Machine-learning estimates, not calculations

When Ti on In's site next to W on In's site in zinc-blende InP in F-43m is calculated with ML-estimated HSE06 (remark: shallow levels aren't counted), the (+3/+2) defect level above the top of the valence band is 0.37 eV.
We ran surrogate HSE06 on a Te substitutional on N complexed with a C substitutional on Al in w-aluminum nitride and found that its binding energy (p-type limit, EF = Ev, positive means attraction) is 1.03 eV.
When Co at an interstitial site complexed with a Zr substitutional on W in 2H-tungsten diselenide is calculated with estimated HSE06, the binding energy (Zr_W′ + Co_i• -> (Zr_W–Co_i)×, positive means attraction) is 0.69 eV.
We ran ML-r²SCAN on Cr migration by the interstitial mechanism in Al2O3 in C2/m (θ-phase, charge +2) and found that its migration barrier is 0.77 eV.
When a Zr substitutional on Hf complexed with a Be substitutional on Hf in polar orthorhombic hafnium dioxide in Pca21, orthorhombic is calculated with estimated HSE06, the binding energy (Be_Hf′ + Zr_Hf× -> (Be_Hf–Zr_Hf)′, positive means attraction) is 0.09 eV.
We ran ML-HSE06 on a Ge substitutional on Zr complexed with a Ge substitutional on Zr in ordered Hf0.5Zr0.5O2 in Pc, monoclinic (ordered arrangement of the alloy atoms) and found that its binding energy (Ge_Zr× + Ge_Zr• -> (Ge_Zr–Ge_Zr)•, positive means attraction) is 0.46 eV.
We ran surrogate HSE06 on Pd on Si's site next to interstitial Cl in diamond cubic Si in Fd-3m and found that its binding energy (Pd_Si′ + Cl_i× -> (Pd_Si–Cl_i)′, positive means attraction) is 1.34 eV.
We ran ML-HSE06 on a Sc substitutional on Si complexed with a Bi substitutional on C in 4H-silicon carbide in P63mc, hexagonal (remark: shallow levels aren't counted) and found that its (+2/+1) defect level above the top of the valence band is 0.33 eV.